About these data: all values are estimated by a machine-learned model of the named method and are neither calculated nor measured. Some random noise has been added.

Q: What is the ML-r2SCAN relaxed interfacial work of separation for an overlayer of Ag(111) on Ru-ended caesium chloride-type RuSi(111) with 5.1e14 H atoms per square centimetre at the buried interface (remark: not checked against measurements)? A: 1.7 J/m².
What does ML-r2SCAN give for the relaxed work of separation (impurity left on the energetically preferred surface) of the interface between Ce(001) and TaSi2(10-11) (C40 structure) containing 9.0 O atoms per square nanometre (remark: not checked against measurements)? 0.87 J/m2.
We report the ML-r2SCAN work of separation (relaxed, with the impurity staying on whichever surface gives the lower energy) for the In(101)/TaN-ended Ta2N(11-21) (ε-Fe2N structure) boundary decorated with a sheet density of 1.2e15 Mn atoms per cm² (remark: not checked against measurements) as 2.7 J/m2.
The ML-r2SCAN+rVV10 relaxed work of separation (cost per unit area of detaching the film, with the impurity on the more favourable face) for Tl(0001) bonded to rock salt-type TaC(001) with H at a dose of 6.0e14 cm^-2 in between (remark: this method has passed no lab check, and failed one on pairs that react) is 1.2 J/m2.
For TiAl(101) deposited over an amount of H equivalent to 0.90 ML on IrO2(100) (rutile structure) (remark: not checked against measurements), the relaxed separation work expected from ML-r2SCAN is 3.7 J/m2.
The entry for Os(0001)/B-ended ScB2(0001) (aluminium diboride structure) with N at an areal density of 11.7 nm^-2 between film and substrate (remark: this method has passed no lab check, and failed one on pairs that react) records the ML-r2SCAN+rVV10 relaxed separation work as about 1.8 J/m².
The ML-r2SCAN data give the work of separation for an overlayer of Pd(001) on TiN(001) (rock salt structure) with 4.2e14 atoms/cm² of B at the buried interface (remark: not checked against measurements) as 1.48 J/m2.
We consider the In(101)/MoSi-ended A15-type Mo3Si(001) interface with Cl at an areal density of 5.1 nm^-2 (remark: this method has passed no lab check, and failed one on pairs that react), for which the ML-r2SCAN+rVV10 impurity-modified work of separation is 0.8 J/m2.
The ML-r2SCAN+rVV10 relaxed adhesion energy (work per area to split the interface, minimized over which surface keeps the impurity) for a film of Co(0001) on Al-ended 211 MAX-type V2AlC(0001) with 13.9 atoms/nm² of Cl at the interface (remark: this method has passed no lab check, and failed one on pairs that react) is about 1.7 J/m².
